Machine-learning estimates, not calculations

zinc-blende GaP (No. 216), Si atom occupying a Ga lattice site adjacent to a Se atom occupying a P lattice site | surrogate HSE06 (remark: shallow levels aren't counted) | (+2/0) level's depth below the conduction band minimum: 0.23 eV
bixbyite In2O3, Cl atom occupying an O lattice site adjacent to an As atom occupying an O lattice site | estimated HSE06 | pairing energy ((As_O-Cl_O)^{••••••} formed from As_O^{•••••} + Cl_O^{•}, > 0 is attractive): -1.18 eV
diamond cubic Si, Be interstitial adjacent to a substitutional C dopant | ML-HSE06 | pairing energy (neutral defects, > 0 is attractive): 0.54 eV
monoclinic HfO2 (No. 14), Cr interstitial migration, q=0 | surrogate r²SCAN | migration barrier: 2.54 eV
cuprite (Cu2O), Cr interstitial adjacent to a Cr interstitial | ML-predicted HSE06 | pairing energy ((Cr_i-Cr_i)^{••} formed from Cr_i^{•} + Cr_i^{•}, > 0 is attractive): 0.34 eV
Cu (Fm-3m), Fe migration by the vacancy mechanism, fcc, on Cu's site, paired with a vacancy of Cu | estimated r²SCAN | migration barrier: 0.79 eV
θ-Al2O3 (No. 12), W interstitial migration, q=+4 | estimated HSE06 | migration barrier: 1.85 eV
tetragonal SnO, Li interstitial adjacent to a H interstitial | surrogate HSE06 | pairing energy (neutral defects, > 0 is attractive): -0.03 eV
bcc Ta (No. 229), migration of the Mg_Ta–V_Ta pair | ML-r²SCAN | migration barrier: 0.79 eV
wurtzite AlN, Na interstitial adjacent to a Cl atom occupying a N lattice site | ML-HSE06 (remark: shallow levels aren't counted) | (+3/+1) level relative to the valence band maximum: 3.87 eV
rutile SnO2 (P42/mnm), In on Sn's site next to P on O's site | surrogate HSE06 (remark: shallow levels aren't counted) | acceptor ionization energy (0/−1): 2.38 eV
zinc-blende GaAs, Cu interstitial adjacent to a La atom occupying a Ga lattice site | surrogate HSE06 | pairing energy (n-type limit, E_F = E_c, > 0 is attractive): 0.24 eV
ZrSiO4 (No. 141), Sb atom occupying a Si lattice site adjacent to a Re atom occupying a Si lattice site | ML-predicted HSE06 | pairing energy ((Re_Si-Sb_Si)^{•••} formed from Re_Si^{••} + Sb_Si^{•}, > 0 is attractive): -0.52 eV
3C-SiC, H interstitial adjacent to a Sb atom occupying a C lattice site | estimated HSE06 (remark: shallow levels aren't counted) | (+2/0) level relative to the valence band maximum: 1.19 eV
AlAs (F-43m), Re migration by the interstitial mechanism, zinc-blende, charge +1 | ML-HSE06 | migration barrier: 1.43 eV
rutile TiO2, In atom occupying a Ti lattice site adjacent to a Cu atom occupying a Ti lattice site | ML-HSE06 | pairing energy (E_F = E_v + E_g/2, > 0 is attractive): -0.05 eV
tetragonal SrTiO3, Ti vacancy adjacent to a Mn atom occupying a Ti lattice site | ML-estimated HSE06 | pairing energy ((Mn_Ti-V_Ti)^{•} formed from Mn_Ti^{•} + V_Ti^{×}, > 0 is attractive): 0.22 eV
beta-Ga2O3 (No. 12), Be interstitial adjacent to a Cl atom occupying an O lattice site | ML-estimated HSE06 | pairing energy (neutral defects, > 0 is attractive): 0.05 eV
2H-WSe2, Zn atom occupying a W lattice site adjacent to a Li atom occupying a W lattice site | surrogate HSE06 (remark: shallow levels aren't counted) | (−2/−3) level relative to the valence band maximum: 1.18 eV
ZB InP, N atom occupying a P lattice site adjacent to a Ge atom occupying an In lattice site | ML-HSE06 | pairing energy (n-type limit, E_F = E_c, > 0 is attractive): -0.09 eV
hexagonal BN, Zn atom occupying a B lattice site adjacent to a Mg atom occupying a B lattice site | ML-predicted HSE06 (remark: shallow levels aren't counted) | (+1/0) level relative to the valence band maximum: 0.84 eV
alpha-quartz SiO2 (No. 154), Si interstitial adjacent to a P atom occupying a Si lattice site | ML-HSE06 | pairing energy ((P_Si-Si_i)′ formed from P_Si′ + Si_i^{×}, > 0 is attractive): 2.58 eV
Y3Al5O12 (Ia-3d), Co migration by the interstitial mechanism, garnet, charge +1 | ML-estimated HSE06 | migration barrier: 0.62 eV
m-ZrO2, Mn interstitial adjacent to a Hf atom occupying a Zr lattice site | surrogate HSE06 (remark: shallow levels aren't counted) | (+3/+2) level relative to the valence band maximum: 1.93 eV
fluorite CaF2, Cu interstitial adjacent to a Mo atom occupying a Ca lattice site | ML-HSE06 (remark: shallow levels aren't counted) | (+4/+3) level relative to the valence band maximum: 2.54 eV
C (Fd-3m), B on C's site next to a vacancy of C | ML-estimated HSE06 | pairing energy (n-type limit, E_F = E_c, > 0 is attractive): 1.3 eV
zinc-blende ZnS, Cr interstitial adjacent to an In atom occupying a Zn lattice site | ML-predicted HSE06 | pairing energy ((In_Zn-Cr_i)^{••} formed from In_Zn^{•} + Cr_i^{•}, > 0 is attractive): -0.36 eV
ordered Hf0.5Zr0.5O2 (No. 7), Ta atom occupying a Hf lattice site adjacent to a Hf antisite on the Zr site, chemically ordered alloy | ML-HSE06 | pairing energy ((Hf_Zr-Ta_Hf)′ formed from Hf_Zr^{×} + Ta_Hf′, > 0 is attractive): 0.17 eV
HfSiO4 (No. 141), Te atom occupying an O lattice site adjacent to a Ge atom occupying a Si lattice site | ML-estimated HSE06 | pairing energy ((Ge_Si-Te_O)′′ formed from Ge_Si′′ + Te_O^{×}, > 0 is attractive): 1.2 eV
wurtzite GaN (P63mc), Y on Ga's site next to interstitial Li | surrogate HSE06 | pairing energy ((Y_Ga-Li_i)^{•} formed from Y_Ga^{×} + Li_i^{•}, > 0 is attractive): 0.11 eV
2H-MoS2 (No. 194), Ni interstitial adjacent to a Fe interstitial | ML-HSE06 | pairing energy ((Fe_i-Ni_i)^{•} formed from Fe_i^{•} + Ni_i^{×}, > 0 is attractive): 0.15 eV
rutile GeO2 (No. 136), B interstitial migration, q=+3 | ML-predicted HSE06 | migration barrier: 0.99 eV